Properties predicted by machine learning for real and hypothetical materials (not simulated directly):

Zr₂AlGe (P2₁/m), (011) facet; ML-RPBE; adsorption energy of N by RPBE: -1.67 eV
Tl(10-10)/1L Bi₂Se₃ junction; ML-r2SCAN+rVV10 with HSE06 band edges (remark: this method failed a lab check); electron barrier: -0.88 eV
SmCoZn (Pnma), (210) facet; ML-RPBE; adsorption energy of O by RPBE: -1.40 eV
Al₃MoW₄O₂₀ (Pm), neutral Mo vacancy (VMo), molybdenum-rich environment; ML-r2SCAN+rVV10; formation energy: 11.89 eV
I-42m Cu2HgSiTe4(001) on F-43m ZnS(110); ML-r2SCAN+rVV10 with HSE06 band edges; valence offset (film less substrate): 2.10 eV
CdSn₂SbIrPd₁₁Se₄ (P4mm); ML-DFT-r2SCAN; bulk modulus: 110 GPa
YNb₄AsO₁₀ (Pnna); ML-r2SCAN and HSE06; static dielectric constant: 34.4
Li₅RhIr₄ (P-6m2), (11-21) facet; ML-RPBE; adsorption energy of OH by RPBE: -1.23 eV
amorphous S10Se90; ML-r2SCAN with HSE06's shift (remark: a learned potential made the glass; this method failed a lab check); predicted Tauc gap: 1.52 eV
interface of InGaAs (In content 25%) with Hg₀.₀₆₂₅Zn₀.₅Cd₀.₄₃₇₅S on a (001) Si₀.₈₇₅Ge₀.₁₂₅ substrate; ML-HSE06+SOC (remark: this method failed a lab check); electron barrier from the first layer into the second: -0.12 eV
Hf15TiNi2Rh18 (Immm); ML-DFT-r2SCAN; formation energy: -0.88 eV per atom
Pb(111) on TiO2-terminated BaTiO₃(001); ML-r2SCAN+rVV10 with HSE06 band edges; electron barrier: 0.02 eV
Rh₂SnO₄F₂ (Pnma), (010) facet, from the bulk band edges; ML-DFT-r2SCAN; ionization energy: 6.96 eV
LiMgAsO₄·H₂O (Pna2₁); ML-r2SCANh; electronic permittivity: 2.54
Pd2Ga2O7 (P2/m); ML-DFT-r2SCAN; shear modulus: 73 GPa
Ba₄Si₂S₅Se₃ (P1); ML-r2SCAN+rVV10 (remark: without LO-TO splitting); highest zone-center phonon: 548 cm⁻¹